Estimates, from a fitted model

For each compound: ML-estimated highest phonon frequency [cm⁻¹]; ML-estimated melting temperature [K]; ML-estimated ΔH_f [eV per atom]; ML-estimated volume per atom [Å³ per atom]; ML-estimated Debye temperature [K]
CdBaCl4 (I4_1/a, #88): 256 950 -2.1 28.8 182
PGaRuO6: 1105 1300 -2.0 11.62 448
HoN6: 2305 840 -0.02 13.97 318
vanadium(V) bromide (VBr5): 382 370 -0.72 30.9 122
EuFe2Sb2: 233 1300 -0.46 21.9 201
SnSc2Cs2Cl12: 376 800 -2.1 29.9 170
VErS4: 464 1500 -1.4 21.6 265
ZnP2O4 (P2_1/c, #14): 1081 810 -2.0 13.30 350
Ba3Ca5Ta2Fe4O19: 791 1900 -2.9 13.35 431
Bi3HgSm3S6O4: 485 1400 -1.7 20.7 229
BiYbSe: 165 1400 -1.3 27.4 168
EuRbSF10: 879 560 -2.9 15.44 210
VMn2HSe5: 917 1000 -0.65 21.1 194
YAlSe4: 365 1300 -1.3 25.1 241
TiPr3Br3O5: 727 1600 -3.2 19.14 277
As4KN6: 953 980 0.08 14.91 377
AgVGe2O6: 897 1400 -1.8 12.04 403
Ni3Ta2Se8: 294 1300 -0.64 20.1 213
SnLuF2: 425 1300 -2.9 18.07 243
Hg0.9Cd0.1H2O2: 2886 590 -0.79 11.44 184
LuSr2P5O16: 1214 1400 -3.0 13.14 426
RbPtC2: 2142 1200 0.03 23.4 208
SrSbO3: 692 1700 -2.3 14.13 412
CdNa4P2: 338 1000 -0.44 26.6 272